Machine-learning estimates, not calculations

- Mo5Si3(100) [I4/mcm] on a Mo3Ge(100) [Pm-3n] substrate: surrogate r²SCAN+rVV10 work of separation 4.71 J/m²